Estimates for ideal, clean interfaces

Crystal	Theory	Remark	Work per unit area to separate the interface into two free surfaces [J/m²]
YPt3(111) on top of SrMg2As2(0001)	ML-estimated r2SCAN+rVV10	this method failed a lab check: work of separation	1.67
Pm-3m ScRh3(110) on Pnma NdRhO3(100)	ML-estimated r2SCAN+rVV10	this method failed a lab check: work of separation	3.41